Estimated by a model fitted to DFT

Task: estimate the surrogate r2SCAN+rVV10 result for rock-salt LaBi(100) on top of cubic MgAu(110).
Answer: work of separation 1.32 J/m^2

Task: estimate the surrogate r2SCAN+rVV10 result for tetragonal TiAl$_{3}$(101) on top of bcc Ta(110).
Answer: work of separation 3.8 J/m^2

Task: estimate the surrogate r2SCAN+rVV10 result for C40 NbGe$_{2}$(10$\bar{1}$0) on top of cubic Li$_{2}$S(110) (remark: this method failed a lab check: work of separation).
Answer: work of separation 0.94 J/m^2

Q: What does surrogate r2SCAN+rVV10 give for orthorhombic BaTiO$_{3}$(100) on top of trirutile MgSb$_{2}$O$_{6}$(100)?
A: The work of separation is 0.8 J/m^2.

Task: estimate the surrogate r2SCAN+rVV10 result for Pt$_{3}$Sn(111) on a ZrO$_{2}$(001) (tetragonal zirconia structure) substrate (remark: this method failed a lab check: a work of adhesion's change between two substrates).
Answer: work of separation 0.9 J/m^2

Task: estimate the surrogate r2SCAN+rVV10 result for I4/m Ti5Te4(100) on Fm-3m NaBr(110) (remark: this method failed a lab check: work of separation).
Answer: work of separation 0.21 J/m^2

Q: What does surrogate r2SCAN+rVV10 give for cubic LaH$_{2}$(110) on top of ilmenite-type CaSnO$_{3}$(10$\bar{1}$4) (remark: this method failed a lab check: work of separation)?
A: The work of separation is 2.1 J/m^2.

Task: estimate the surrogate r2SCAN+rVV10 result for tetragonal Hf$_{2}$Si(001) on top of WC-type MoP(10$\bar{1}$0).
Answer: work of separation 4.36 J/m^2

Task: estimate the surrogate r2SCAN+rVV10 result for P63/mmc Zr(10-11) on P63/mmc Zr3Al3C5(0001).
Answer: work of separation 3.84 J/m^2

Task: estimate the surrogate r2SCAN+rVV10 result for tetragonal Zr$_{2}$Si(211) on top of hexagonal Tm(10$\bar{1}$0).
Answer: work of separation 2.75 J/m^2

Q: What does surrogate r2SCAN+rVV10 give for hexagonal SrAs(10$\bar{1}$0) on top of rock-salt KI(110)?
A: The work of separation is 0.53 J/m^2.

Q: What does surrogate r2SCAN+rVV10 give for cubic Ag$_{2}$O(100) on top of cubic GeTe(100)?
A: The work of separation is 1.58 J/m^2.